Estimates for ideal, clean interfaces

Task: estimate the ML-estimated r2SCAN+rVV10 result for Na (110) deposited on BaWO₄ (001) (remark: this method failed a lab check: a work of adhesion's change between two substrates).
Answer: work of separation 0.47 J/m²

Task: estimate the ML-estimated r2SCAN+rVV10 result for cubic NaCl (110) on top of tetragonal ZnGeP₂ (101).
Answer: work of separation 0.45 J/m²

Q: What does ML-estimated r2SCAN+rVV10 give for stannite Cu₂CdGeTe₄ (110) on top of rhombohedral KSmS₂ (101̄4)?
A: The work of separation is 0.47 J/m².

Task: estimate the ML-estimated r2SCAN+rVV10 result for CaCu5-type ThIr₅ (0001) on top of cubic Cu₃Au (111).
Answer: work of separation 4.17 J/m²

Task: estimate the ML-estimated r2SCAN+rVV10 result for Be(0001) on VC(110) (rock salt structure) (remark: this method has passed no lab check, and failed one on pairs that react).
Answer: work of separation 4.22 J/m²

Q: What does ML-estimated r2SCAN+rVV10 give for β-SiB₃ (100) on top of tetragonal CdSnAs₂ (100)?
A: The work of separation is 2.03 J/m².

Task: estimate the ML-estimated r2SCAN+rVV10 result for P213 CoSi(111) on Fd-3m ZrMo2(111).
Answer: work of separation 4.78 J/m²

Task: estimate the ML-estimated r2SCAN+rVV10 result for Ni (111) deposited on BaO (110) (remark: this method failed a lab check: a work of adhesion's change between two substrates).
Answer: work of separation 1.28 J/m²

Q: What does ML-estimated r2SCAN+rVV10 give for tetragonal Hf₅Te₄ (100) on top of orthorhombic Y₃Ge₅ (010)?
A: The work of separation is 1.22 J/m².

Q: What does ML-estimated r2SCAN+rVV10 give for cubic LuPd (100) on top of cubic ScPt (111)?
A: The work of separation is 3.38 J/m².

Q: What does ML-estimated r2SCAN+rVV10 give for Pb (001) deposited on HfSiO₄ (101) (remark: this method failed a lab check: a work of adhesion's change between two substrates)?
A: The work of separation is 0.67 J/m².

Task: estimate the ML-estimated r2SCAN+rVV10 result for cubic TiN (100) on top of cubic Ir (111).
Answer: work of separation 2.87 J/m²

Task: estimate the ML-estimated r2SCAN+rVV10 result for CsCl-type PrHg (110) on top of tetragonal CuAlS₂ (101) (remark: this method failed a lab check: work of separation).
Answer: work of separation 1.57 J/m²

Task: estimate the ML-estimated r2SCAN+rVV10 result for hexagonal LaGa₂ (101̄2) on top of cubic NbRuSb (100) (remark: this method failed a lab check: work of separation).
Answer: work of separation 2.42 J/m²

Task: estimate the ML-estimated r2SCAN+rVV10 result for hexagonal WN (101̄0) on top of orthorhombic Cr₃C₂ (100).
Answer: work of separation 3.44 J/m²

Q: What does ML-estimated r2SCAN+rVV10 give for P63/mmc Er(10-11) on R-3m KYS2(0001) (remark: this method failed a lab check: work of separation)?
A: The work of separation is 0.61 J/m².

Task: estimate the ML-estimated r2SCAN+rVV10 result for hexagonal Mg (0001) on top of tetragonal SrWO₄ (101) (remark: this method failed a lab check: work of separation).
Answer: work of separation 0.47 J/m²

Task: estimate the ML-estimated r2SCAN+rVV10 result for tetragonal Ba₃In₂O₆ (001) on top of hexagonal CaIn₂P₂ (101̄0).
Answer: work of separation 0.86 J/m²

Task: estimate the ML-estimated r2SCAN+rVV10 result for tetragonal Zr₅Te₄ (110) on top of orthorhombic SrSi₆N₈ (010) (remark: this method failed a lab check: work of separation).
Answer: work of separation 1.3 J/m²

Task: estimate the ML-estimated r2SCAN+rVV10 result for tetragonal WSi₂ (110) on top of rhombohedral NaYS₂ (101̄4) (remark: this method failed a lab check: work of separation).
Answer: work of separation 1.15 J/m²

Task: estimate the ML-estimated r2SCAN+rVV10 result for P63/mmc Lu(10-10) on Pnma NaMgF3(010) (remark: this method failed a lab check: work of separation).
Answer: work of separation 0.96 J/m²

Q: What does ML-estimated r2SCAN+rVV10 give for Cmcm YSi(010) on P-6m2 WN(10-10)?
A: The work of separation is 2.37 J/m².

Q: What does ML-estimated r2SCAN+rVV10 give for P63/mmc Ru(10-10) on R-3 CaPdF6(10-11) (remark: this method failed a lab check: work of separation)?
A: The work of separation is 2.65 J/m².

Task: estimate the ML-estimated r2SCAN+rVV10 result for P63mc GaN(0001)A on P63mc ZnO(0001)A.
Answer: work of separation 2.43 J/m²

Q: What does ML-estimated r2SCAN+rVV10 give for Be (0001) deposited on TeO₂ (101) (remark: this method failed a lab check: a work of adhesion's change between two substrates)?
A: The work of separation is 0.96 J/m².

Task: estimate the ML-estimated r2SCAN+rVV10 result for rhombohedral BaSnF₆ (011̄2) on top of rock-salt CdO (100).
Answer: work of separation 0.42 J/m²

Q: What does ML-estimated r2SCAN+rVV10 give for cubic PtAl (100) on top of cubic NiMnSb (111)?
A: The work of separation is 3.03 J/m².

Q: What does ML-estimated r2SCAN+rVV10 give for rhombohedral NaRhO₂ (0001) on top of rhombohedral La₄Ti₃O₁₂ (011̄2)?
A: The work of separation is 1.15 J/m².

Task: estimate the ML-estimated r2SCAN+rVV10 result for P-6m2 TaN(11-20) on C2/m Ca3V2O8(201) (remark: this method failed a lab check: work of separation).
Answer: work of separation 1.98 J/m²

Q: What does ML-estimated r2SCAN+rVV10 give for I4/mcm CuAl2(211) on I-42d AgGaTe2(110) (remark: this method failed a lab check: work of separation)?
A: The work of separation is 1.05 J/m².

Q: What does ML-estimated r2SCAN+rVV10 give for B2 TiTc (100) on top of tetragonal BaS₃ (001) (remark: this method failed a lab check: work of separation)?
A: The work of separation is 3.5 J/m².

Q: What does ML-estimated r2SCAN+rVV10 give for Na (110) deposited on InTaO₄ (1̄11) (remark: this method failed a lab check: a work of adhesion's change between two substrates)?
A: The work of separation is 1.49 J/m².